Machine-learning estimates, not calculations

{"formula": "theta-Al2O3", "case": "Co–Hf complex (Co_i–Hf_Al)", "xc": "surrogate HSE06 hybrid DFT", "binding energy (positive if they attract) (between neutral defects) [eV]": 1.22}
{"formula": "monoclinic HfO2", "sg": "P21/c", "case": "Li on Hf's site next to interstitial Fe", "xc": "surrogate HSE06 hybrid DFT", "binding energy (positive if they attract) (Li_Hf(-1) + Fe_i(+3) → Li_Hf–Fe_i(+2)) [eV]": 2.71}